Learned estimates of DFT results for known or invented materials (not simulated directly)

## KAsF4 in C2/c
ML-r2SCAN+rVV10 results
m_e*: 2.15 mₑ

## In3Te4 (10-11) in P-3m1, no. 164
ML-DFT-r2SCAN results
surface energy γ: 0.23 J/m2

## ScMoN3 in R3c, no. 161
ML-DD-RSH-CAM with spin-orbit coupling results
estimated bandgap energy: 2.11 eV

## NaSi2AsN4 in Cmc21
ML-DFT-r2SCAN results
isotopically pure average lattice thermal conductivity at 300 K (r2SCAN, BTE): 23.0 W/m·K